Estimated by a model fitted to DFT

Formula & Symmetry & System & Theory & Result \\
\hline
3C-SiC & - & Be occupying one C site as a nearest neighbour of a single Sb atom replacing C & ML-estimated HSE06 & binding energy, neutral complex from neutral partners 2.39 eV \\
diamond cubic Si & - & substitutional Ti atom neighboring a substitutional vanadium atom & surrogate HSE06 hybrid DFT & E$_b$ for neutral defects (isolated defects minus complex) 0.39 eV \\
hafnon, HfSiO4 & - & C on O's site next to a vacancy of O & ML-predicted HSE06 & binding energy with pair and constituents neutral 2.04 eV \\
α-quartz SiO$_2$ & - & Sn replacing Si paired with an interstitial vanadium atom & ML-HSE06 & binding energy E$_b$ for ($\mathrm{Sn_{Si}}$-$\mathrm{vanadium_{i}}$)$^{2-}$ from $\mathrm{Sn_{Si}}^{-}$ + $\mathrm{vanadium_{i}}^{-}$ (> 0 is attractive) 0.81 eV \\
ZnO & - & complex of a vacancy on the O sublattice and an interstitial vanadium atom & ML-estimated DFT-HSE06 & pair binding energy (positive if bound) for V$_{\mathrm{O}}$ (q = 0) + vanadium$_{\mathrm{i}}$ (q = +2) -> (V$_{\mathrm{O}}$–vanadium$_{\mathrm{i}}$) (q = +2) 0.45 eV \\
β-Si3N4 & - & first-neighbour pair formed by an extra K atom between lattice sites and substitutional Zn on the Si site & ML-estimated HSE06 & charge-conserving binding energy for Zn_Si(-1) + K_i(+1) → Zn_Si–K_i(0) 1.05 eV \\
C & Fd-3m & I_C substitution beside beryllium at a carbon site & ML-estimated HSE06 & charge-conserving binding energy for Be_C(-1) + I_C(+3) → Be_C–I_C(+2) 5.22 eV \\
Ge-I & - & complex of Al substituting for Ge and the Zn-on-Ge substitution at nearest-neighbour separation & estimated HSE06 & binding energy (positive if they attract) (Al_Ge(-1) + Zn_Ge(-2) + h⁺ → Al_Ge–Zn_Ge(-2)) -0.41 eV \\
zircon, ZrSiO4 & - & complex of one Sc atom in place of a host Si atom and Mn on the Zr sublattice at nearest-neighbour separation & surrogate HSE06 & binding energy of the complex formed via Mn_Zr(0) + Sc_Si(-1) → Mn_Zr–Sc_Si(-1) 0.39 eV \\
2H-WSe2 & - & single C atom replacing Se paired with the Nb_W substitutional defect at nearest-neighbour distance & ML-HSE06 & charge-neutral pair binding energy -0.04 eV \\
wurtzite BeO & - & complex of Zn replacing a Be atom and interstitial F & ML-HSE06 & charge-conserving binding energy for Zn_Be(0) + F_i(-1) → Zn_Be–F_i(-1) 0.49 eV \\
zinc-blende BAs & - & Sc_B substitution paired with interstitial manganese & ML-HSE06 & binding energy (positive if they attract) (Fermi level at the conduction band's bottom) 0.3 eV \\
bixbyite Y2O3 & - & first-neighbour pair formed by Hf at a site normally held by Y and a single Ni interstitial & ML-predicted HSE06 & binding energy (positive if they attract) (between neutral defects) 0.45 eV \\
polar orthorhombic HfO2 & - & Na at an interstitial site immediately neighbouring Ta occupying one Hf site & surrogate HSE06 & complex binding energy for total charge +2 0 eV \\
θ-Al2O3 & - & complex of C on the O site and a N atom occupying an O site & ML-HSE06 & binding energy (attraction positive) for C_O(0) + N_O(0) → C_O–N_O(0) 1.83 eV \\
zinc-blende SiGe & F-43m & complex of an interstitial Na atom and substitutional In on the Si site at nearest-neighbour separation, an ordered alloy & estimated HSE06 & complex binding energy, In_Si(-1) + Na_i(+1) → In_Si–Na_i(0) 0.46 eV \\